Surrogate-model predictions

At the surrogate HSE06 level, a single H interstitial paired with one Cr atom in an interstitial position at nearest-neighbour distance in silicon shows a fixed-charge binding energy for Cr_i(+1) + H_i(0) → Cr_i–H_i(+1) of 1.21 eV.

According to surrogate r2SCAN, Sb_Ge with a neighbouring V_Ge with charge -1 in germanium has a migration barrier of 0.91 eV.

According to ML-r2SCAN, Ge_i, q = +2 in AlN (P63mc) (wurtzite) has a kinetic barrier to long-range diffusion of 1.06 eV.

According to ML-predicted HSE06, the nearest-neighbour configuration of Ca occupying one Ga site and a single Hf atom replacing Ga in hexagonal GaN has a binding energy (positive if they attract) (between neutral defects) of 3.28 eV.

At the ML-estimated r2SCAN level, As_O with a neighbouring V_O, q = -1 in hafnon, HfSiO4 shows a diffusion barrier of 3.81 eV.

According to ML-predicted HSE06, As on the Ga site next to substitutional Ti on the Ga sublattice in zinc-blende GaAs (F-43m) has a defect-pair binding energy for As_Ga(+1) + Ti_Ga(0) → As_Ga–Ti_Ga(+1) of 0.21 eV.

According to surrogate HSE06, substitutional W on the Ga site adjacent to one Y atom in place of a host Ga atom in β-Ga2O3 (remark: shallow levels aren't counted) has a +2/+1 charge-state transition energy above the VBM of 2.37 eV.

At the estimated HSE06 level, a complex of a single Cl atom replacing C and the Na-on-Si substitution at nearest-neighbour separation in 4H-SiC shows a pair binding energy for a Fermi level at the valence band's top of 2 eV.

At the ML-predicted HSE06 level, the nearest-neighbour pair of one Y atom in place of a host Hf atom and the As_Hf substitutional defect in monoclinic HfO2 shows a pair binding energy (As_Hf(+1) + Y_Hf(0) → As_Hf–Y_Hf(+1)) of 0.54 eV.

At the ML-HSE06 level, the Co_i-Na_i complex in bixbyite In2O3 (Ia-3) shows a binding energy (positive if they attract) (Fermi level at the host's own trapped hole's level) of -0.9 eV.

At the ML-estimated HSE06 level, the +2 state of S interstitial in ZrO2 (P42/nmc) (tetragonal) shows a migration barrier of 1.55 eV.

According to ML-predicted HSE06, a Be atom occupying a Ga site paired with substitutional Te on the P sublattice in zinc-blende GaP has a complex binding energy, Be_Ga(-1) + Te_P(+1) → Be_Ga–Te_P(0) of 0.7 eV.

According to ML-HSE06, diffusion of interstitial vanadium in ordered zinc blende Si0.5Ge0.5 (q = +1) has a migration barrier of 1.1 eV.

At the ML-estimated HSE06 level, the Al_Si-C_i complex in α-quartz SiO2 shows a neutral binding energy of 3.78 eV.

At the ML-predicted HSE06 level, arsenic in place of one oxygen atom next to a Ga_i interstitial in InGaZnO4 (P2/m) (an ordered alloy) shows a fixed-charge binding energy for As_O(+3) + Ga_i(+3) → As_O–Ga_i(+6) of -1.85 eV.

At the ML-estimated HSE06 level, a single Cr interstitial in the first coordination shell of N substituting for C in diamond (C) (remark: shallow levels aren't counted) shows a transition level above valence band (+1/0) of 3.59 eV.

At the surrogate HSE06 level, the 1NN complex of an interstitial N atom with Mo on the Sc sublattice in cubic Sc2O3 shows a binding energy (positive if they attract) (Mo_Sc(+2) + N_i(+1) → Mo_Sc–N_i(+3)) of -0.05 eV.

According to surrogate HSE06, the first-neighbour pair formed by one Be atom in place of a host La atom and the W_La substitutional defect in rhombohedral LaAlO3 (remark: shallow levels aren't counted) has a +2/+1 ionization level above the VBM of 2.7 eV.

According to ML-estimated HSE06, a complex of a copper atom at an interstitial site and a Cu_i interstitial in wurtzite ZnO has a E_B (neutral) of -0.16 eV.

According to surrogate HSE06, phosphorus on the zinc site beside a F_S substitution in zinc-blende ZnS has a charge-conserving binding energy for F_S(+1) + P_Zn(+1) → F_S–P_Zn(+2) of 0.21 eV.

According to surrogate HSE06, an extra, interstitial K atom beside a Zr atom occupying an Al site in θ-Al2O3 (remark: shallow levels aren't counted) has a 0/-1 ionization level above the VBM of 6.54 eV.

At the estimated HSE06 level, a nearest-neighbor pair of an Y atom occupying a W site and Ba on the W site in 2H-WS2 (remark: shallow levels aren't counted) shows a transition level above valence band (-2/-3) of 1.46 eV.

According to estimated HSE06, Al on Ti's site next to interstitial Be in rutile (TiO2) has an energy gain upon Al_Ti(-1) + Be_i(+2) → Al_Ti–Be_i(+1) of 0.29 eV.

At the ML-estimated HSE06 level, a single La atom replacing Ge in the first coordination shell of As at a site normally held by O in quartz-type GeO2 shows a pair binding energy for a Fermi level at the conduction band's bottom of -0.41 eV.